Surrogate-model predictions

HfSi2(010)/Sb2S3(100) junction | ML-predicted r2SCAN+rVV10 (remark: this method failed a lab check: work of separation) | W_sep 1.91 J/m2
I4/mmm TaNi2(110) on Pna21 BeSiN2(010) | ML-predicted r2SCAN+rVV10 (remark: this method failed a lab check: work of separation) | W_sep 2.83 J/m2
CrO2(110)/ZnTe(110) junction | ML-predicted r2SCAN+rVV10 (remark: this method failed a lab check: work of separation) | W_sep 1.02 J/m2
Fm-3m Ni(110) on Cmc21 Sr2Nb2O7(010) | ML-predicted r2SCAN+rVV10 (remark: this method failed a lab check: work of separation) | W_sep 1.14 J/m2
Ce(111) on ZrSi(111) (FeB structure) | ML-predicted r2SCAN+rVV10 (remark: this method has passed no lab check, and failed one on pairs that react) | W_sep 2.61 J/m2
Ba3SnO(100)/MgAl2C2(0001) junction | ML-predicted r2SCAN+rVV10 (remark: this method failed a lab check: work of separation) | W_sep 0.93 J/m2
HfMo2(100)/Mg(0001) junction | ML-predicted r2SCAN+rVV10 | W_sep 2.71 J/m2
Sc(0001) on ZnF2(110) (rutile structure) | ML-predicted r2SCAN+rVV10 (remark: this method failed a lab check: a work of adhesion's change between two substrates) | W_sep 3.04 J/m2
Hf5Ge3(10-10)/cubic La2O3(110) junction | ML-predicted r2SCAN+rVV10 (remark: this method failed a lab check: work of separation) | W_sep 2.15 J/m2
Al(100)/HfIr3(111) junction | ML-predicted r2SCAN+rVV10 | W_sep 4.68 J/m2
Ni(111) in contact with La2SiO5(−101) | ML-predicted r2SCAN+rVV10 (remark: this method failed a lab check: a work of adhesion's change between two substrates) | W_sep 1.24 J/m2
TiSi(001)/NbSi2(10-10) junction | ML-predicted r2SCAN+rVV10 | W_sep 3.29 J/m2
W(110) in contact with MoB(110) | ML-predicted r2SCAN+rVV10 (remark: this method has passed no lab check, and failed one on pairs that react) | W_sep 4.73 J/m2
Pnma Ni2Si(101) on P-3m1 BaMg2Bi2(10-11) | ML-predicted r2SCAN+rVV10 (remark: this method failed a lab check: work of separation) | W_sep 1.4 J/m2
RuB2(001)/DyH2(111) junction | ML-predicted r2SCAN+rVV10 | W_sep 2.72 J/m2
ScAl3(110)/Sn(100) junction | ML-predicted r2SCAN+rVV10 | W_sep 1.85 J/m2